Values estimated by a neural network for real and hypothetical materials (not simulated directly).

| Crystal | Symmetry | Case | Functional | Remark | Result |
|---|---|---|---|---|---|
| Nb4InSnFe2 | P-6m2 | - | ML-r²SCAN | - | plasma frequency 2.31 eV |
| Pt2ZnSc | Pmmn | - | ML-r²SCAN | - | plasma frequency 5.59 eV |
| MnS (manganese monosulfide) | P6<sub>3</sub>/mmc | (10-10) surface plane, from the bulk band edges | ML-HSE | - | ionization energy 6.38 eV |
| ScSn<sub>2</sub>Y<sub>3</sub> | Ibam | - | ML-r²SCAN | - | plasma frequency 2.04 eV |
| Br<sub>20</sub>Cs<sub>16</sub>H<sub>2</sub>I<sub>6</sub>Ta<sub>3</sub> | P-1 | - | ML-r²SCAN+rVV10 | - | mean electron mass 9.1 m_e |
| AsCd<sub>2</sub>O<sub>6</sub>Sc | R3 | - | ML-HSE | - | electronic permittivity 4.11 |
| cubic Al (111)/cubic K2PtCl6 (111) interface | - | - | ML-r²SCAN+rVV10 with HSE06 band edges | this method failed a lab check | electron barrier 0.59 eV |
| In2GaF5 | C2/c | Sn on In's site | ML-r²SCAN+rVV10 with HSE06 band edges | further charges may be stable | transition level above valence band (+1/0) 2.01 eV |
| crystalline W<sub>3</sub>TiC<sub>4</sub>/a-SiO<sub>2</sub> | - | - | ML-r²SCAN | a learned potential made the glass | unrelaxed work of separation 0.64 J/m² |
| Ni<sub>2</sub>In<sub>3</sub>/β-Ga<sub>2</sub>O<sub>3</sub> (010) | - | - | ML-r²SCAN | - | interface energy 1.56 J/m² |
| BaP<sub>2</sub>Sn | I-42d | - | ML-HSE06 with spin-orbit coupling | - | estimated band gap 1.40 eV |
| AuInSe<sub>2</sub> | Cc | - | ML-r²SCAN+rVV10 | - | mean electron mass 0.35 m_e |
| PSe<sub>5</sub>Ti<sub>4</sub> | C2/m | (20-1) surface plane | ML-r²SCAN+rVV10 | - | work function 4.93 eV |
| crystalline Hf<sub>3</sub>MoC<sub>4</sub>/a-HfSiO<sub>4</sub>, interfacial oxygen 7 nm⁻² | - | - | ML-r²SCAN | a learned potential made the glass | unrelaxed work of separation 1.77 J/m² |
| CsBiMo<sub>2</sub>O<sub>8</sub> (cesium bismuth molybdate) | P2<sub>1</sub>/c | (010) surface plane | ML-r²SCAN | - | ionization energy 6.64 eV |
| F<sub>6</sub>MgSrZn | P-31c | selenium on the fluorine site | ML-HSE | further charges may be stable | transition level above valence band (0/-1) 4.43 eV |